Surrogate-model predictions

alpha-GaN, S on N's site next to Zr on Ga's site by ML-HSE06 -> binding energy of the pair in charge state +2 -0.73 eV
wurtzite BeO (P63mc), Cl on O's site next to F on O's site by ML-estimated HSE06 -> binding energy (positive if they attract) (Cl_O(+1) + F_O(+1) → Cl_O–F_O(+2)) -0.45 eV
Hf0.5Zr0.5O2 in hafnia's polar orthorhombic form, with Hf and Zr in alternate (001) planes, nearest-neighbour configuration of one W atom in place of a host Hf atom and Lu occupying one Hf site by ML-estimated HSE06 (remark: shallow levels aren't counted) -> thermodynamic -1/-2 level above the valence band 4.87 eV
alpha-quartz SiO2 (P3221), one Na atom in an interstitial position with a single Si vacancy as its nearest neighbour by surrogate HSE06 (remark: shallow levels aren't counted) -> -2/-3 ionization level above the VBM 4.96 eV